Estimated by a model fitted to DFT

Q: What does ML-r²SCAN+rVV10 give for a film of Pbcn Mo2C(101) on Im-3m Nb(110)?
A: The work of separation per unit area is 4.75 J m-2.

Q: What does ML-r²SCAN+rVV10 give for a film of P6_3/mmc Pm(0001) on Pm-3m HfRu(110)?
A: The work of separation per unit area is 3.18 J m-2.

Task: estimate the ML-r²SCAN+rVV10 result for a film of Im-3m Li(100) on I-42d SiO2(001) (remark: this method failed a lab check: work of separation).
Answer: work of separation per unit area 3.18 J m-2

Task: estimate the ML-r²SCAN+rVV10 result for a film of Pca2_1 ZrO2(210) on R-3 MgTiO3(01-12).
Answer: work of separation per unit area 1.87 J m-2

Q: What does ML-r²SCAN+rVV10 give for Ce(001) on MoSi2(110) (molybdenum disilicide structure) (remark: this method has passed no lab check, and failed one on pairs that react)?
A: The interface separation energy is 2.93 J m-2.

Task: estimate the ML-r²SCAN+rVV10 result for a film of I4/mmm TiAl3(101) on Fm-3m RbBr(100) (remark: this method failed a lab check: work of separation).
Answer: work of separation per unit area 0.36 J m-2

Q: What does ML-r²SCAN+rVV10 give for a film of I4/mmm TaNi2(001) on P3_121 IrGe4(10-11)?
A: The work of separation per unit area is 3.45 J m-2.

Q: What does ML-r²SCAN+rVV10 give for a film of Fm-3m Rh(111) on R-3 MnTiO3(0001) (remark: this method failed a lab check: work of separation)?
A: The work of separation per unit area is 1.37 J m-2.

Task: estimate the ML-r²SCAN+rVV10 result for a film of I4_1/amd CaCrO4(110) on P6_3/mmc Na3Sb(10-10).
Answer: work of separation per unit area 0.63 J m-2

Q: What does ML-r²SCAN+rVV10 give for a film of P6_3/mmc K3Sb(0001) on P4_2/mnm MgH2(101)?
A: The work of separation per unit area is 0.31 J m-2.

Task: estimate the ML-r²SCAN+rVV10 result for a film of Fm-3m La(111) on R-3m RbNdS2(10-11) (remark: this method failed a lab check: work of separation).
Answer: work of separation per unit area 0.8 J m-2

Q: What does ML-r²SCAN+rVV10 give for a film of Ta(110) on Ta-terminated Ta2B(001) (remark: this method has passed no lab check, and failed one on pairs that react)?
A: The interface separation energy is 4.96 J m-2.

Task: estimate the ML-r²SCAN+rVV10 result for a film of Immm V3B4(110) on Pmna PdP2O6(010) (remark: this method failed a lab check: work of separation).
Answer: work of separation per unit area 1.36 J m-2

Q: What does ML-r²SCAN+rVV10 give for a film of P2_1/c Ca3WO6(001) on P-4m2 AlInAs2(112) [zincblende (110)]?
A: The work of separation per unit area is 1.19 J m-2.

Q: What does ML-r²SCAN+rVV10 give for I4/mmm Pt2Si(112) on Fm-3m Ir(110)?
A: The work of separation per unit area is 3.91 J m-2.

Q: What does ML-r²SCAN+rVV10 give for a film of Fm-3m NbN(100) on I-42d CuInS2(110) (remark: this method failed a lab check: work of separation)?
A: The work of separation per unit area is 1.16 J m-2.

Task: estimate the ML-r²SCAN+rVV10 result for I-42d CuGaSe2(110) on Fm-3m Rb2Se(110).
Answer: work of separation per unit area 0.7 J m-2

Q: What does ML-r²SCAN+rVV10 give for R-3c Al2O3(0001) on I41/a BaWO4(112)?
A: The work of separation per unit area is 1.22 J m-2.

Task: estimate the ML-r²SCAN+rVV10 result for Fd-3m La2Zr2O7(110) on Pnma YF3(101).
Answer: work of separation per unit area 0.69 J m-2

Task: estimate the ML-r²SCAN+rVV10 result for a film of P2_13 PtAl(100) on F-43m BeS(100) (remark: this method failed a lab check: work of separation).
Answer: work of separation per unit area 1.75 J m-2

Task: estimate the ML-r²SCAN+rVV10 result for R-3m RbLaO2(10-14) on P-62m CaP(10-10).
Answer: work of separation per unit area 1.01 J m-2

Task: estimate the ML-r²SCAN+rVV10 result for a film of P4/nmm HfSiS(001) on Fm-3m LaMg3(100).
Answer: work of separation per unit area 1.13 J m-2

Q: What does ML-r²SCAN+rVV10 give for I-4 Cu2ZnSnS4(001) on P63mc GaN(11-20)?
A: The work of separation per unit area is 1.48 J m-2.

Task: estimate the ML-r²SCAN+rVV10 result for a film of Fm-3m LaSb(100) on Pm-3m ThRh3(100).
Answer: work of separation per unit area 3.04 J m-2

Task: estimate the ML-r²SCAN+rVV10 result for a film of Pm-3m BaSnO3(100) on P6_3mc KSnAs(10-10).
Answer: work of separation per unit area 1.27 J m-2

Q: What does ML-r²SCAN+rVV10 give for a film of P6_3mc MgTe(11-20) on R-3c LaAlO3(11-20)?
A: The work of separation per unit area is 0.88 J m-2.

Q: What does ML-r²SCAN+rVV10 give for CuPd(110) on Al2O3(0001) (corundum structure) (remark: this method failed a lab check: a work of adhesion's change between two substrates)?
A: The interface separation energy is 1.39 J m-2.

Q: What does ML-r²SCAN+rVV10 give for a film of Fm-3m NdSe(100) on C2/c Cu6Sn5(110)?
A: The work of separation per unit area is 1.43 J m-2.

Task: estimate the ML-r²SCAN+rVV10 result for a film of P4_2/mnm IrO2(100) on Cmcm AgCuS(010) (remark: this method failed a lab check: work of separation).
Answer: work of separation per unit area 1.47 J m-2

Q: What does ML-r²SCAN+rVV10 give for a film of Fm-3m CaO(100) on P4/nmm NaMgAs(001)?
A: The work of separation per unit area is 0.46 J m-2.

Task: estimate the ML-r²SCAN+rVV10 result for a film of Fm-3m Cu(111) on Immm Li2PdO2(001) (remark: this method failed a lab check: work of separation).
Answer: work of separation per unit area 0.83 J m-2

Q: What does ML-r²SCAN+rVV10 give for a film of Fm-3m TiN(100) on P-6m2 MoC(11-20)?
A: The work of separation per unit area is 2.35 J m-2.